# Values estimated by a neural network for real and hypothetical materials (not calculations)

With ML-DFT-r2SCAN, we obtain for Rh16Ge15Ca (Pm) a formation energy of -0.58 eV/atom.
With ML-DFT-r2SCAN, we obtain for Ru3O5(OH) (Pmn21) a formation energy of -1.11 eV/atom.
Calculations on Li2U3O7(AsO4)2 (I41/amd) with ML-DFT-r2SCAN yield a formation energy of -2.57 eV/atom.
With ML-r2SCAN+rVV10, we obtain for C16H28ZrN2O8 (P-1) a formation energy of -0.52 eV/atom.